Estimates, from a fitted model

Columns: ML-estimated modulus of elasticity [gigapascals]; ML-estimated shear modulus [GPa]; ML-estimated T_m [K]; ML-estimated volume per atom [Å³]
CeCo4Si4 = 238 92 1715 13.74
Ti0.54Ta0.285Nb0.095V0.08C = 493 205 3122 10.59
Li2SrGe = 54 23.6 1208 22.5
Sr3NiGe3 = 70 28.2 1306 25.7
Fe2PtB2 = 237 91 1558 9.88
SrH2O2 (P-3m1, No. 164) = 48.1 19.4 1007 12.00
Cd(RuC)2 = 230 92 1487 12.18
Y2LaNbO7 = 187 74 2306 13.76
AlCrCu2 = 135 52 1314 13.09
Rh7W (P-6m2, No. 187) = 382 149 2209 13.85
Zr4InC4N (Fm-3m, No. 225) = 265 109 2431 13.42
ErSi1.503Ca0.167 = 143 59 1829 20.0
Ti4NiCu3O12 = 206 77 1729 10.14
HfC0.3868N0.5802 = 446 190 3650 12.01
Ge2SnO4 = 74 30.3 1022 14.67
Hf3Si = 192 75 2324 19.61
Ti0.7Nb0.3C = 494 205 3212 10.61
Cr0.94Fe0.06Ge = 189 78 1247 13.85
Ba2B5H3O11 = 64 25.2 1014 10.66
Ga6P = 90 35.9 544 20.3
TiFeCu2 = 182 68 1362 12.66
Ti0.85W0.15C = 490 206 3140 10.35
Mn4BN = 279 113 1597 9.75
W2InB2 = 333 136 2105 12.39